Task: estimate the ML-r2SCANh result for Cd3O7Sn2 [#36] (remark: without LO-TO splitting).
Answer: highest Γ-point phonon frequency 704 1/cm

Task: estimate the ML-r2SCAN+rVV10 result for AgSrTe3Y [#63] (remark: without LO-TO splitting).
Answer: highest Γ-point phonon frequency 162 1/cm

Q: What does ML-DFT (r2SCAN) give for As4HgMgSi2 [#82] (remark: without LO-TO splitting)?
A: The highest Γ-point phonon frequency is 394 1/cm.

Q: What does ML-r2SCAN+U give for Fe2O18Sr3Te6 [#119] (remark: without LO-TO splitting)?
A: The highest Γ-point phonon frequency is 798 1/cm.

Task: estimate the ML-r2SCAN+U result for Ce2MnO6Pd [#148] (remark: without LO-TO splitting).
Answer: highest Γ-point phonon frequency 576 1/cm

Task: estimate the ML-DFT (r2SCAN) result for SrGaS3 [C2] (remark: without LO-TO splitting).
Answer: highest Γ-point phonon frequency 437 1/cm

Q: What does ML-DFT (r2SCAN) give for GaMn4Se8 [#91] (remark: without LO-TO splitting)?
A: The highest Γ-point phonon frequency is 264 1/cm.

Task: estimate the ML-DFT (r2SCAN) result for AsYOTe [P4/nmm] (remark: without LO-TO splitting).
Answer: highest Γ-point phonon frequency 470 1/cm